Machine-learning estimates, not calculations

Within surrogate DFT-HSE06, arsenic substituting for gallium next to indium substituting for gallium (As_Ga–In_Ga) in GaSb is found to have a binding energy for As_Ga⁺ + In_Ga⁰ → (As_Ga-In_Ga)⁺ (isolated defects minus complex) of 0.05 eV.
Sn on Zn's site next to Sr on Zn's site in wurtzite ZnO in P63mc was studied in surrogate DFT-HSE06, where its binding energy for Sn_Zn⁺ + Sr_Zn⁰ → (Sn_Zn-Sr_Zn)⁺ (isolated defects minus complex) equals -0.03 eV.